Neural-network predictions for materials that may not exist

C10H6Br2Cl4CuO2 [C2/c] | ML-r2SCAN+rVV10 shifted to the HSE06 gap | Δn(589 nm) 0.245
Ba2GeSe4 [Ama2] | ML-r2SCAN+rVV10 shifted to the HSE06 gap | Δn(589 nm) 0.080
KInO [C2/m] | ML-r2SCAN+rVV10 shifted to the HSE06 gap | Δn(589 nm) 0.64
CoFe2(SeO3)4 [Pc] | ML-r2SCAN+U shifted to the HSE06 gap | Δn(589 nm) 0.082
C12H15N7O2 [P2/c] | ML-r2SCAN+rVV10 shifted to the HSE06 gap | Δn(589 nm) 0.46
Ca16VSi7O32 [P1] | ML-r2SCAN shifted to the HSE06 gap | Δn(589 nm) 0.030
CuIrS2 [P2/m] | ML-r2SCAN shifted to the HSE06 gap | Δn(589 nm) 0.68
Mg9Fe3Al8Ge12O48 [Cm] | ML-r2SCAN+U shifted to the HSE06 gap | Δn(589 nm) 0.0169